Estimates for ideal, clean interfaces

According to ML-predicted r2SCAN+rVV10, P-3m1 Sc2C(0001) on R-3 MnTiO3(01-12) (remark: this method failed a lab check: work of separation) has an ideal work of separation (W$_{sep}$) of 2.9 J m⁻². According to ML-predicted r2SCAN+rVV10, Pbam Y$_4$C$_5$ (110) with a Pm$\bar{3}$m FeNi$_3$ (100) overlayer has an ideal work of separation (W$_{sep}$) of 3.33 J m⁻². At the ML-predicted r2SCAN+rVV10 level, R-3m B6As(01-12) on Fm-3m HfO2(111) shows an ideal work of separation (W$_{sep}$) of 1.88 J m⁻². At the ML-predicted r2SCAN+rVV10 level, P4/nmm SrTiN$_2$ (001) with an I4/mcm Zr$_2$Ni (110) overlayer (remark: this method failed a lab check: work of separation) shows an ideal work of separation (W$_{sep}$) of 1.74 J m⁻². According to ML-predicted r2SCAN+rVV10, R$\bar{3}$m Sb$_2$Te$_3$ (0001) with a Pm$\bar{3}$m TiRe (100) overlayer (remark: this method failed a lab check: work of separation) has an ideal work of separation (W$_{sep}$) of 2.46 J m⁻². According to ML-predicted r2SCAN+rVV10, P2$_1$ HfZrO$_4$ (10$\bar{2}$) [ferroelectric hafnia (210)] with a Fm$\bar{3}$m Al (111) overlayer (remark: this method failed a lab check: work of separation) has an ideal work of separation (W$_{sep}$) of 1.25 J m⁻². According to ML-predicted r2SCAN+rVV10, Pm$\bar{3}$m TmMg (110) with a P6$_3$/mmc Tb (10$\bar{1}$0) overlayer has an ideal work of separation (W$_{sep}$) of 1.97 J m⁻². According to ML-predicted r2SCAN+rVV10, Pm$\bar{3}$m LaZn (110) with a R$\bar{3}$m Bi$_4$Se$_3$ (0001) overlayer has an ideal work of separation (W$_{sep}$) of 1.95 J m⁻².